| formula | space group | theory | interband imaginary permittivity ε″ at 1.5 eV |
|---|---|---|---|
| CaMg<sub>3</sub>Rh | P4mm, No. 99 | ML-DFT (r2SCAN) | 13.9 |
| V<sub>8</sub>Cu<sub>3</sub>NiPd<sub>32</sub> | Amm2, No. 38 | ML-DFT (r2SCAN) | 45.3 |
| Ti<sub>5</sub>Co<sub>2</sub>Ge<sub>2</sub>C | P-6, No. 174 | ML-DFT (r2SCAN) | 26.9 |
| Si<sub>2</sub>Ir<sub>5</sub>B<sub>2</sub>As | P4/mbm, No. 127 | ML-DFT (r2SCAN) | 18.3 |
| ScZrRhAg | F-43m | ML-DFT (r2SCAN) | 11.8 |
| SrPd<sub>4</sub>In<sub>12</sub> | C2/m, No. 12 | ML-DFT (r2SCAN) | 38.2 |
| CaU<sub>3</sub>Co<sub>6</sub>Si<sub>7</sub>C<sub>6</sub> | Immm, No. 71 | ML-DFT (r2SCAN) | 20.5 |
| Hf<sub>2</sub>Rh<sub>3</sub>Si | P6<sub>3</sub>/mmc, No. 194 | ML-DFT (r2SCAN) | 29.7 |
| AgGa<sub>6</sub>Al<sub>3</sub> | Cmc2<sub>1</sub>, No. 36 | ML-DFT (r2SCAN) | 57.4 |
| Hf<sub>10</sub>C<sub>6</sub>As<sub>5</sub> | P-6m2, No. 187 | ML-DFT (r2SCAN) | 14.2 |
| La<sub>6</sub>Mn<sub>2</sub>AlNi<sub>3</sub>Pd<sub>12</sub> | P4/mmm, No. 123 | ML-DFT (r2SCAN) | 23.3 |
| RhPdSn<sub>2</sub> | P4/mmm, No. 123 | ML-DFT (r2SCAN) | 18.2 |